Estimates, from a fitted model

Columns: ML-estimated thermal conductivity [W/(m K)]; ML-estimated volume per atom V₀ [Å³]; ML-estimated Debye temperature θ_D [kelvin]; ML-estimated bulk modulus [GPa]
CeOs0.3Fe3.7Sb12, 1.77 22.4 296 91
Yb3Ni3Sb4, 5.8 20.3 239 92
ZrZnP, 13.8 16.95 408 110
Na2Ga2Sb3, 1.43 27.6 194 28.9
Zn2CrS4, 1.90 19.08 324 63
Cu3SnP7, 3.26 17.91 387 79
F7S12 [C2/m], 2.03 20.3 186 10.5
Bi4Ru3O12, 3.02 12.64 367 152